Mg$_3$GaS$_2$ [Cc, no. 9]
functional: ML-r²SCAN+rVV10
r2SCAN-BTE orientationally averaged lattice thermal conductivity at room temperature in the isotopically pure limit: 2.96 W/m·K